Surrogate-model predictions

{"compound": "zircon, ZrSiO4", "system": "O_Si substitutional defect immediately neighbouring the Be-on-Si substitution", "method": "estimated HSE06", "binding energy (positive if they attract) (Be_Si(-2) + O_Si(-3) → Be_Si–O_Si(-5)) [eV]": -1.6}
{"compound": "fluorite CaF2", "system": "nearest-neighbor pair of an In_Ca substitution and aluminum replacing a calcium atom", "method": "estimated HSE06", "remark": "shallow levels aren't counted", "ε(0/-1) − E_V [eV]": 8.93}
{"compound": "SiO2", "system": "+2 state of Nb_int, α-quartz", "method": "estimated HSE06", "migration enthalpy [eV]": 0.59}
{"compound": "wurtzite GaN", "system": "single Be interstitial adjacent to the Co_i defect", "method": "ML-HSE06", "remark": "shallow levels aren't counted", "+4/+3 level, VBM-referenced [eV]": 0.65}
{"compound": "rutile TiO2", "space_group": "P42/mnm", "system": "barium substituting for titanium paired with a Cl_O substitution", "method": "ML-estimated HSE06", "binding energy (positive if they attract) (Ba_Ti(0) + Cl_O(+3) → Ba_Ti–Cl_O(+3)) [eV]": 0.64}
{"compound": "InP", "space_group": "F-43m", "system": "diffusing Hf interstitials [+1], zinc-blende", "method": "ML-predicted r2SCAN", "migration enthalpy [eV]": 1.47}
{"compound": "TaC", "system": "substitutional Cd on the C sublattice diffusing with a C vacancy, rock-salt", "method": "estimated r2SCAN", "diffusion barrier [eV]": 4.34}
{"compound": "monoclinic Ga2O3", "system": "1NN complex of substitutional Ta on the Ga site with one H atom in an interstitial position", "method": "ML-predicted HSE06", "charge-conserving binding energy for Ta_Ga(+2) + H_i(+1) → Ta_Ga–H_i(+3) [eV]": -0.69}
{"compound": "wurtzite AlN", "system": "nearest-neighbor pair of K replacing an Al atom and Ga in place of one Al atom", "method": "ML-HSE06", "fixed-charge binding energy for Ga_Al(0) + K_Al(+1) → Ga_Al–K_Al(+1) [eV]": 0.14}
{"compound": "4H-SiC", "system": "O_C substitution beside Cl substituting for C", "method": "ML-estimated HSE06", "binding energy of the complex formed via Cl_C(+1) + O_C(+1) → Cl_C–O_C(+2) [eV]": 1.03}
{"compound": "rock-salt TiC", "system": "Br on the C site paired with a C vacancy", "method": "estimated r2SCAN", "diffusion barrier [eV]": 4.56}
{"compound": "o-HfO2", "space_group": "Pca21", "system": "single Ti atom replacing Hf as a nearest neighbour of substitutional Ta on the Hf site", "method": "ML-HSE06", "remark": "shallow levels aren't counted", "ε(-6/-7) referenced to the valence band edge [eV]": 6.05}